# A fitted model's guesses for possibly hypothetical materials

* Ba3V4S13 in C2/c: ML-r²SCAN conduction-band effective mass 7 m0
* LiMgPO4 in C2/c, at 300 K: ML-r2SCAN+U isotopically pure lattice thermal conductivity 9 W/m·K
* BaMg₁₀Al₂(021) in #69: ML-r²SCAN surface energy 0.8 J/m²
* K3CeSc3Se8 in R-3m, Nb on Sc's site: ML-r2SCAN+rVV10 with HSE06 band edges (remark: further charges may be stable) (1+/0) donor level above the valence band 1.2 eV
* Sr₂La₄Ga₈RuRh₂ in #8: ML-r²SCAN (remark: without LO-TO splitting) highest-frequency Γ mode without LO–TO splitting 221 1/cm
* TlCuScCl₆ in #5, at a temperature of 300 K: ML-r2SCAN+rVV10 isotopically pure lattice thermal conductivity 0.5 W/m·K
* CuZn₂AlSe₄ in #121, Li-for-Zn substitution: ML-r2SCAN with HSE06 band edges (remark: further charges may be stable) (0/1-) acceptor level above the valence band 0.2 eV
* Ba₃Si₂ in #96: ML-r²SCAN ε_∞ 18
* Rb₂Pd₃O₄ in #70, Pd on the Rb site: ML-r2SCAN+rVV10 with HSE06 band edges (remark: further charges may be stable) (0/1-) acceptor level above the valence band 1.4 eV
* BaPuTe3 in Pnma, (100) surface: ML-r²SCAN surface energy 0.4 J/m²
* Re₃Ru₂OsMo₉ in #189: ML-r²SCAN estimated bandgap 0.0 eV
* TiIrSi in Pnma, (112) surface: ML-r²SCAN work function Φ 4.6 eV
* V5CrCo3Ni in I4/mmm: ML-r²SCAN G 85 GPa
* Zr5Ge3 on InP(110): ML-r2SCAN with HSE06 band edges (remark: this method failed a lab check) n-type Schottky barrier 0.3 eV
* Sr₃Ca₁₀Sn₄P₆ in #2: ML-r²SCAN average LTC at 300 K excluding isotope scattering, from r2SCAN Boltzmann transport calculations 1.4 W/m·K
* Sc₂Mg₂Hf₃(100) in #65: ML-RPBE E_ads(H) from RPBE -0.6 eV
* junction between Ba₀.₅Ca₀.₅Zr₀.₅Hf₀.₅O₃ and K₀.₅Na₀.₅Ta₀.₅Nb₀.₅O₃ on a (001) SrSnO₃ substrate: an ML model of a dielectric-dependent hybrid+SOC (remark: this method failed a lab check) valence band step from K₀.₅Na₀.₅Ta₀.₅Nb₀.₅O₃ to Ba₀.₅Ca₀.₅Zr₀.₅Hf₀.₅O₃ -0.5 eV
* NiNbRhCu in #47: ML-r²SCAN E_f -0.2 eV/atom
* YCoAl(21-30) in #189: ML-r2SCAN+rVV10 surface energy 1.7 J/m²
* BaYSn₂Se in #129: ML-r2SCAN+rVV10 bulk elastic modulus 50 GPa
* BaPb on top of amorphous hafnium oxide, interfacial oxygen 4.5 nm⁻²: ML-r²SCAN (remark: a learned potential made the glass) rigid work of separation 2.7 J/m²
* amorphous Si0.5Y0.5O1.5N0.17 on 4H-SiC: ML-r2SCAN with hybrid band edges (remark: a learned potential made the glass; this method failed a lab check) conduction band offset (CBO, barrier for electrons) 1.5 eV
* CaRh₂O₄ in #173, Pm-for-Ca substitution, at the defect's most favorable μ limit: ML-r2SCAN with HSE06 band edges (remark: further charges may be stable) ΔH_f (E_F = E_VBM + E_g/2) 1.0 eV
* diamond(100) contacted by rhenium diboride: ML-r2SCAN with HSE06 band edges (remark: this method failed a lab check) n-type Schottky barrier 4.2 eV